Output of a DFT surrogate for materials that may not exist

We ran ML-HSE06 on Cu2 Hf4 S11 Sn2 (P1) and found that its predicted smallest direct gap including spin–orbit coupling (SOC) is 1.5 eV.
When Ca3 Ge1 Se4 (P4/mmm) is calculated with ML-r²SCAN+rVV10, the predicted smallest direct gap including spin–orbit coupling (SOC) is 1.0 eV.
We ran ML-GW (G₀W₀@r²SCAN) on S3 Sb1 Sc1 (Pnma) and found that its predicted smallest direct gap including spin–orbit coupling (SOC) is 2.4 eV.
When TaNbRu2Sb2 (Pm) is calculated with ML-HSE06, the predicted smallest direct gap including spin–orbit coupling (SOC) is 1.5 eV.
When Al1 K1 O4 Ti1 (P31c) is calculated with ML-HSE06, the predicted smallest direct gap including spin–orbit coupling (SOC) is 6.1 eV.
We ran ML-r2SCAN on Rb2Be2Nb2PoO11 (Cmmm) and found that its predicted smallest direct gap including spin–orbit coupling (SOC) is 1.6 eV.
We ran ML-r2SCAN on H2 Li3 O6 Re1 (P21/m) and found that its predicted smallest direct gap including spin–orbit coupling (SOC) is 3.5 eV.
We ran ML-r²SCAN+rVV10 on Br15 Cs4 F3 Fr2 Ge3 (P-3m1) and found that its predicted smallest direct gap including spin–orbit coupling (SOC) is 1.9 eV.
We ran ML-r2SCAN on F8 K2 Sr1 Th1 (I-4m2) and found that its predicted smallest direct gap including spin–orbit coupling (SOC) is 7.6 eV.
When At1 Hg1 (P-3m1) is calculated with ML-r²SCAN+rVV10, the predicted smallest direct gap including spin–orbit coupling (SOC) is 0.6 eV.
We ran ML-r²SCAN+rVV10 on Br6 Hg1 K1 Sb1 (P312) and found that its predicted smallest direct gap including spin–orbit coupling (SOC) is 2.5 eV.
When Mg8 S2 Sc1 Se12 Zr1 (P212121) is calculated with ML-HSE06, the predicted smallest direct gap including spin–orbit coupling (SOC) is 1.2 eV.
We ran ML-r²SCAN+rVV10 on Re2O5(CrO4)2 (Pba2) and found that its predicted smallest direct gap including spin–orbit coupling (SOC) is 2.4 eV.
We ran ML-r²SCAN+rVV10 on Ga1 I4 Rb1 Tl2 (Pm) and found that its predicted smallest direct gap including spin–orbit coupling (SOC) is 2.0 eV.
We ran ML-HSE06 on Li3 Nb1 O6 (R-3) and found that its predicted smallest direct gap including spin–orbit coupling (SOC) is 4.6 eV.
When Ba1 I1 O6 Os1 (P312) is calculated with ML-r2SCAN, the predicted smallest direct gap including spin–orbit coupling (SOC) is 0.6 eV.
We ran ML-GW (G₀W₀@r²SCAN) on Mo1 N11 W2 Y5 (P21/m) and found that its predicted smallest direct gap including spin–orbit coupling (SOC) is 2.8 eV.
When F1 Ge2 S4 (P1) is calculated with ML-HSE06, the predicted smallest direct gap including spin–orbit coupling (SOC) is 2.8 eV.
When Cd5 Cl6 Mg1 P2 (P-42m) is calculated with ML-r²SCAN+rVV10, the predicted smallest direct gap including spin–orbit coupling (SOC) is 2.2 eV.
When Ac2 Rb3 S6 Y1 (C2/m) is calculated with ML-HSE06, the predicted smallest direct gap including spin–orbit coupling (SOC) is 3.7 eV.
When Ca8ScIn15O32 (R-3m) is calculated with ML-HSE06, the predicted smallest direct gap including spin–orbit coupling (SOC) is 3.6 eV.
We ran ML-HSE06 on Hf2 Lu1 O7 Y1 (P21/c) and found that its predicted smallest direct gap including spin–orbit coupling (SOC) is 5.9 eV.
When Al2 S4 Sn1 (Pccn) is calculated with ML-r²SCAN+rVV10, the predicted smallest direct gap including spin–orbit coupling (SOC) is 2.3 eV.
We ran ML-r²SCAN+rVV10 on Be1 Cl6 In1 Sb1 (P3) and found that its predicted smallest direct gap including spin–orbit coupling (SOC) is 3.2 eV.
When As2 C1 Ge2 O1 (C2/c) is calculated with ML-HSE06, the predicted smallest direct gap including spin–orbit coupling (SOC) is 1.2 eV.
We ran ML-r²SCAN+rVV10 on Bi1 I4 In2 Na1 (Pna21) and found that its predicted smallest direct gap including spin–orbit coupling (SOC) is 1.0 eV.
When S3 Se1 Sn1 Te1 (P21/m) is calculated with ML-HSE06, the predicted smallest direct gap including spin–orbit coupling (SOC) is 1.3 eV.
When Ag6 As1 Rb2 S8 Tl3 (P-1) is calculated with ML-HSE06, the predicted smallest direct gap including spin–orbit coupling (SOC) is 1.9 eV.
When C4H6ClN3Zn (P21/c) is calculated with ML-r²SCAN+rVV10, the predicted smallest direct gap including spin–orbit coupling (SOC) is 5.3 eV.
We ran ML-r²SCAN+rVV10 on TlYGeS3 (P21/m) and found that its predicted smallest direct gap including spin–orbit coupling (SOC) is 1.3 eV.
We ran ML-GW (G₀W₀@r²SCAN) on In1 O6 Sc3 (R-3) and found that its predicted smallest direct gap including spin–orbit coupling (SOC) is 6.4 eV.
We ran ML-r2SCAN on F5 Mg1 Rb1 Tl2 (Immm) and found that its predicted smallest direct gap including spin–orbit coupling (SOC) is 3.9 eV.